Surrogate-model predictions

| crystal | functional | remark | result |
|---|---|---|---|
| cubic BaNbO3(110) on top of double perovskite Ca3WO6(10-1) | ML-predicted r2SCAN+rVV10 | this method failed a lab check: work of separation | separation work 2.58 J/m² |
| bcc Cs(110) on top of pyrochlore-type La2Zr2O7(110) | ML-predicted r2SCAN+rVV10 | this method failed a lab check: work of separation | separation work 0.34 J/m² |
| tetragonal Co2B(211) on top of cubic CoSi2(110) | ML-predicted r2SCAN+rVV10 | - | separation work 4.42 J/m² |
| tetragonal Zr5Te4(110) on top of antifluorite K2S(110) | ML-predicted r2SCAN+rVV10 | this method failed a lab check: work of separation | separation work 0.57 J/m² |
| rhombohedral Bi(0001) on top of rhombohedral double perovskite Ba2BiSbO6(0001) | ML-predicted r2SCAN+rVV10 | this method failed a lab check: work of separation | separation work 0.39 J/m² |
| P-31m Ta2N(10-10) on F-43m BeS(110) | ML-predicted r2SCAN+rVV10 | this method failed a lab check: work of separation | separation work 1.89 J/m² |
| orthorhombic GeSe(100) on top of orthorhombic BeSiN2(010) | ML-predicted r2SCAN+rVV10 | - | separation work 0.66 J/m² |
| tetragonal Nb4O5(100) on top of hexagonal NbB2(0001) | ML-predicted r2SCAN+rVV10 | - | separation work 3.84 J/m² |
| Im-3m Mo(111) on Pm-3m ZrRh3(110) | ML-predicted r2SCAN+rVV10 | - | separation work 5.39 J/m² |
| P63/mmc Sr(0001) on C2/m Ni3Sn4(001) | ML-predicted r2SCAN+rVV10 | - | separation work 1.75 J/m² |
| tetragonal Ta2Se(001) on top of orthorhombic NiGe(001) | ML-predicted r2SCAN+rVV10 | - | separation work 0.71 J/m² |
| hexagonal Mg(10-10) on top of tetragonal AgTcO4(101) | ML-predicted r2SCAN+rVV10 | this method failed a lab check: work of separation | separation work 2.84 J/m² |
| body-centered cubic Na(110) on top of D8m W5Si3(101) | ML-predicted r2SCAN+rVV10 | - | separation work 1.49 J/m² |
| rhombohedral Bi3Se4(0001) on top of MoSi2-type OsAl2(001) | ML-predicted r2SCAN+rVV10 | this method failed a lab check: work of separation | separation work 1.53 J/m² |
| orthorhombic V6Si5(011) on top of α-Co2Si(101) | ML-predicted r2SCAN+rVV10 | - | separation work 4.71 J/m² |
| monoclinic La2Si2O7(001) on top of monoclinic MgMoO4(110) | ML-predicted r2SCAN+rVV10 | - | separation work 0.75 J/m² |
| Fm-3m Pt(110) on Fm-3m KH(100) | ML-predicted r2SCAN+rVV10 | this method failed a lab check: work of separation | separation work 2.27 J/m² |
| monoclinic TaTe2(20-1) on top of tetragonal Nb5Si3(110) | ML-predicted r2SCAN+rVV10 | - | separation work 1.89 J/m² |
| tetragonal TiGa3(101) on top of orthorhombic V6Si5(010) | ML-predicted r2SCAN+rVV10 | - | separation work 3.34 J/m² |
| MAX-phase Zr2InN(0001) on top of inverse perovskite K3AuO(110) | ML-predicted r2SCAN+rVV10 | this method failed a lab check: work of separation | separation work 0.52 J/m² |
| face-centered cubic Pd(100) on top of tetragonal CuMnAs(001) | ML-predicted r2SCAN+rVV10 | - | separation work 4.53 J/m² |
| hexagonal Cr2AlC(0001) on top of rhombohedral Ga2O3(0001) | ML-predicted r2SCAN+rVV10 | this method failed a lab check: work of separation | separation work 2.99 J/m² |
| orthorhombic CaBr2(010) on top of cubic InSb(100) | ML-predicted r2SCAN+rVV10 | - | separation work 0.25 J/m² |
| Fm-3m SnF3(111) on Fm-3m HfO2(111) | ML-predicted r2SCAN+rVV10 | - | separation work 0.51 J/m² |
| orthorhombic Zr3AlN(021) on top of tetragonal AgGaSe2(101) | ML-predicted r2SCAN+rVV10 | this method failed a lab check: work of separation | separation work 2.32 J/m² |
| Cmcm ZrSi2(001) on P4/mmm MnIr(110) | ML-predicted r2SCAN+rVV10 | - | separation work 3.92 J/m² |
| tetragonal MnIr(101) on top of tetragonal CoPt(101) | ML-predicted r2SCAN+rVV10 | - | separation work 4.57 J/m² |
| TaN(10-10) (P-6m2) on top of orthorhombic NiFe2O4(100) [spinel (110)] | ML-predicted r2SCAN+rVV10 | this method failed a lab check: work of separation | separation work 1.35 J/m² |
| tetragonal InGaAs2(001) [zincblende (100)] on top of hexagonal SrCuAs(10-10) | ML-predicted r2SCAN+rVV10 | - | separation work 1.24 J/m² |
| Au(001) on LaInO3(010) (orthorhombic perovskite structure) | ML-predicted r2SCAN+rVV10 | this method failed a lab check: a work of adhesion's change between two substrates | ideal work of separation (W_sep) 1.64 J/m² |
| monoclinic TiO(201) on top of hexagonal BN(0001) | ML-predicted r2SCAN+rVV10 | this method failed a lab check: work of separation | separation work 0.5 J/m² |
| rhombohedral RbTmO2(10-14) on top of cubic Cu3VS4(110) | ML-predicted r2SCAN+rVV10 | - | separation work 1.01 J/m² |